Output of a DFT surrogate.

formula; functional; remark; result
lithium (110) (Im3̄m)/dicalcium stannide (100) (Pnma) interface; ML-r2SCAN+rVV10; this method failed a lab check; work per unit area to separate the interface into two free surfaces 0.89 J/m2
PbBi₂Te₂S₂ bilayer; ML-r2SCAN+rVV10; this method failed a lab check; energy per unit area required to separate the layers 0.291 J/m2